Calculated results with some random noise added

Within approximate HSE06, a nearest-neighbor pair of zinc on the aluminum site and yttrium substituting for aluminum in α-Al2O3 is found to have a fixed-charge binding energy for Y_Al(0) + Zn_Al(+1) → Y_Al–Zn_Al(+1) of 0.07 eV.